| Compound | Symmetry | Case | Theory | Remark | Result |
|---|---|---|---|---|---|
| amorphous Fe81Ca19 oxynitride with 24% N | - | - | ML-r²SCAN+rVV10 | a learned potential made the glass | formation energy -1.69 eV/atom |
| AgNi3Al9 | C2/m | - | ML-r²SCAN | - | plasma frequency 4.45 eV |
| CuZn(110) in contact with OsB₂(210) | - | - | ML-r²SCAN+rVV10 | this method failed a lab check | work of separation 2.84 J/m² |
| a-(BaO)₀.₅₉₁(Al₂O₃)₀.₁₃₆(SiO₂)₀.₁₄₈(SnO₂)₀.₁₂₅ | - | - | ML-r²SCAN+rVV10 | a learned potential made the glass | formation energy -3.02 eV/atom |
| MgAg₂Au₅ intermetallic | I4/mmm | - | ML-r²SCAN | - | bulk modulus 128 GPa |
| Ra₂YB₁₄N₁₄ | R3m | - | ML-r²SCAN, quasi-harmonic to first order | - | mean linear thermal expansion at 300 K by r2SCAN 4.7 10⁻⁶/K |
| Bi(0001) in contact with MoB(112) | - | - | ML-r²SCAN+rVV10 | this method failed a lab check | work of separation 1.17 J/m² |
| Al0.8125Ga0.1875P/GaAs0.3125P0.6875 on InP(001) | - | - | ML-HSE06+SOC | this method failed a lab check | hole barrier from the first layer into the second -0.53 eV |
| amorphous SiO2/HfO2 with an oxide layer of 50% Mg and 50% Tm, at 3.6×10¹⁴ cations/cm² | - | - | ML-r²SCAN | a learned potential made the glass; this method failed a lab check; the HfO2 is largely crystalline | threshold shift -0.286 V |
| Y2MnSbTe6 | I4/mmm | - | ML-HSE | - | estimated band gap 0.00 eV |
| Amm2 BaTiO3(100) on Pnma CaSc2O4(100) | - | - | ML-r²SCAN+rVV10 with HSE06 band edges | - | valence offset (film less substrate) -0.26 eV |
| Ti₂TaCN₂ | I4/mmm | (110) facet | ML-r²SCAN | - | work function 3.02 eV |
| AgSbO₃/PbTiO₃ heterojunction on KTa₀.₇₅Sb₀.₂₅O₃(001) | - | - | an ML model of a dielectric-dependent hybrid+SOC | this method failed a lab check | electron barrier from the first layer into the second 1.94 eV |
| amorphous Ta40Ni60 | - | - | ML-r²SCAN | a learned potential made the glass; the modulus is about 15% above a fully relaxed glass's | Young's modulus 151 GPa |
| Li₅(PO₄)Br₂ | P3m1 | - | ML-r²SCAN | - | energy of formation -2.24 eV/atom |
| a-(Ta₂O₅)₀.₂₆₆(CaO)₀.₅₁₉(BaO)₀.₂₁₅ | - | - | ML-r²SCAN+rVV10 | a learned potential made the glass | density 5.85 g/cm³ |
| a-(Al₂O₃)₀.₆₁₇(La₂O₃)₀.₂₅₂(SiO₂)₀.₁₃₁ | - | - | ML-r²SCAN | a learned potential made the glass | estimated gap with tail states 4.19 eV |
| strontium iron uranium oxide Sr₂FeUO₆ | Fm3̄m | - | ML-r²SCAN+U and HSE06 | - | static permittivity 27.6 |
| strontium palladium antimonide Sr₆PdSb₂ | P6̄2m | V_{Sr} migration, path: the easiest | ML-r²SCAN+rVV10 on a learned potential's paths | - | migration barrier 0.52 eV |
| LaₓBi₁₋ₓScO₃ (x = 0.5)/LaScO₃ heterojunction on SrZrO₃(001) | - | - | an ML model of a dielectric-dependent hybrid+SOC | this method failed a lab check | hole barrier from the first layer into the second 0.64 eV |
| calcium aluminum nitride Ca₃AlN₃ | P6₃/m | (0001) facet | ML-r²SCAN | - | ionization energy 3.93 eV |
| Lu₂Au₆S₃O₃ | R3̄ | (0001) facet | ML-r²SCAN | - | ionization energy 5.87 eV |
| Sc₃Sb₂S | Immm | (011) facet | ML-r²SCAN+rVV10 | - | surface energy 1.02 J/m2 |
| barium manganese tungsten oxide BaMnWO₄ | Imma | - | ML-r²SCAN+U | - | energy of formation -2.34 eV/atom |